Properties predicted by machine learning for materials that may not exist (not first-principles results):

Calculations on monoclinic S18H18N2O (space group #14) with ML-r2SCAN+rVV10 shifted to the HSE06 gap yield an absorption threshold for vertical transitions at α = 1 μm⁻¹ of 3.7 eV.